Machine-learning estimates for materials that may not exist:

With ML-r²SCAN and PBEsol+U, we obtain for LaBiV2O8 (P-1) an electronic permittivity of 5.2.
Calculations on CoCuMo2O8 (P-1) with ML-r²SCAN+U and HSE06 yield an electronic permittivity of 4.6.
Calculations on BaZn(MoO4)2 (C2/m) with ML-HSE yield an electronic permittivity of 3.2.
With ML-r²SCAN, we obtain for Cs2SrF4 (R-3) an electronic permittivity of 2.2.
Calculations on BeScAlTiO6 (Cm) with ML-GGA-PBEsol yield an electronic permittivity of 4.7.
Calculations on Ge2Si5O12 (P2_1) with ML-r²SCAN yield an electronic permittivity of 2.7.
Calculations on RbReO4 (Pnma) with ML-PBE0 yield an electronic permittivity of 2.3.
Calculations on Mn3V2O8 (I-4) with ML-r²SCAN+U and HSE06 yield an electronic permittivity of 4.5.
With ML-HSE, we obtain for SrFe2O6 (P-31m) an electronic permittivity of 6.2.
With ML-r²SCAN, we obtain for BaCd3S4 (P-43m) an electronic permittivity by r2SCAN of 5.1.
Calculations on tetragonal spinel ZnMn2O4 with ML-HSE yield an electronic permittivity of 4.5.
With ML-HSE, we obtain for HfOS (Cc) an electronic permittivity of 5.9.
With ML-HSE06, on the structure from r²SCAN+U, we obtain for KGeNbO5 (P-1) an electronic permittivity of 3.6.
With ML-HSE, we obtain for CoGeO4 (Pmmn) an electronic permittivity of 7.1.
With ML-HSE, we obtain for AlFeF6 (R-3) an electronic permittivity of 2.2.
Calculations on KLaZr(CN2)4 (P2_12_12) with ML-r²SCAN yield an electronic permittivity of 3.7.